## Ag(111) (Fm-3m)/LaLuO3(111) (Pnma) junction
ML-r²SCAN+rVV10 results
remark: this method failed a lab check
ideal work of separation (W_sep): 0.92 J m⁻²

## Mg2TaN3 (C2/m), Ce on Mg's site
ML-DD-RSH-CAM results
remark: further charges may be stable
ε(-1/0) − Ev: 2.54 eV

## NH4(HF)4F (#88)
ML-r²SCAN+rVV10 results
hole effective mass: 18.1 m_e

## Al–Zr–O–N glass (35.7 at.% Al, 5.3 at.% Zr, 48.3 at.% O and 10.6 at.% N)
ML-r²SCAN+rVV10 results
remark: a learned potential made the glass
Young's modulus: 167 GPa